Surrogate-model predictions

The Li_i–La_Hf pair in hafnia (HfO2) (Pca2_1) was studied in ML-estimated HSE06, where its pair binding energy ((La_Hf–Li_i)¹⁺ from La_Hf⁰ + Li_i¹⁺, energy cost of separating the pair) equals 0.17 eV.
The Fe_i–F_N pair in hexagonal gallium nitride was studied in ML-HSE06, where its pair binding energy (EF = Ev + Eg/2, energy cost of separating the pair) equals -0.62 eV.
Within ML-HSE06, Be on Si's site next to Ga on Si's site in α-quartz SiO2 (P3221) is found to have a pair binding energy (neutral pair from neutral constituents, energy cost of separating the pair) of 1.52 eV.
Within estimated HSE06, the vanadium interstitial complexed with a Li atom occupying a Mg lattice site in magnesium oxide (MgO) (Fm-3m) is found to have a pair binding energy ((Li_Mg–vanadium_i)¹⁻ from Li_Mg¹⁻ + vanadium_i⁰, energy cost of separating the pair) of 0.36 eV.
Ti diffusing interstitially in 3C-silicon carbide (F-43m) (+1 charge state) was studied in surrogate r2SCAN, where its migration barrier equals 2.17 eV.
The Pd_Si–Ga_Si pair in c-silicon was studied in ML-estimated HSE06, where its pair binding energy (p-type limit, EF = Ev, energy cost of separating the pair) equals 1.2 eV.
The Mo_Ga–Al_Ga pair in β-gallium(III) oxide was studied in ML-estimated HSE06, where its pair binding energy (neutral pair from neutral constituents, energy cost of separating the pair) equals -0.01 eV.
The Ti_Zr–Mg_Zr pair in ordered Hf0.5Zr0.5O2 (Pc) (long-range-ordered alloy) was studied in ML-predicted HSE06, where its pair binding energy ((Mg_Zr–Ti_Zr)³⁻ from Mg_Zr²⁻ + Ti_Zr¹⁻, energy cost of separating the pair) equals -0.22 eV.
The O_i–F_O pair in wurtzite zinc oxide was studied in surrogate HSE06, where its pair binding energy (p-type limit, EF = Ev, energy cost of separating the pair) equals -0.42 eV.
Ga on P's site next to interstitial K in zinc-blende InP (F-43m) was studied in ML-predicted HSE06 (remark: shallow levels aren't counted), where its charge-state transition level (1+/0) referenced to the VBM equals 0.56 eV.
Within ML-estimated HSE06, the Ta_Si–O_Ge pair in zinc-blende Si0.5Ge0.5 (long-range-ordered alloy) (remark: shallow levels aren't counted) is found to have a charge-state transition level (0/1−) under the CBM of 0.45 eV.
Within estimated HSE06, Mn on W's site next to a vacancy of W in 2H-WS2 (P63/mmc) is found to have a pair binding energy (EF = Ev + Eg/2, energy cost of separating the pair) of 0.88 eV.
Within ML-r2SCAN, V_Zr-mediated Na_Zr diffusion in rock-salt zirconium nitride (Fm-3m) is found to have a migration barrier of 3.78 eV.
The Ni_i–Ge_Al pair in wurtzite aluminum nitride was studied in ML-estimated HSE06, where its pair binding energy ((Ge_Al–Ni_i)²⁺ from Ge_Al¹⁺ + Ni_i¹⁺, energy cost of separating the pair) equals -0.63 eV.
Within ML-HSE06, F on As's site next to Ti on Ga's site in zinc-blende GaAs (F-43m) is found to have a pair binding energy ((F_As–Ti_Ga)¹⁺ from F_As¹⁺ + Ti_Ga⁰, energy cost of separating the pair) of 0.83 eV.
Within ML-predicted HSE06, O on C's site next to interstitial Na in C (Fd-3m) is found to have a pair binding energy ((O_C–Na_i)¹⁻ from O_C²⁻ + Na_i¹⁺, energy cost of separating the pair) of 5.1 eV.